Machine-learning estimates, not calculations

When Ag(100) on top of RbTmS2(0001) is calculated with ML-predicted r2SCAN+rVV10 (remark: this method failed a lab check: work of separation), the work of separation is 0.3 J/m².

We ran ML-predicted r2SCAN+rVV10 on P4/mmm FeNi(001) on Pm-3n W(110) and found that its work of separation is 5.4 J/m².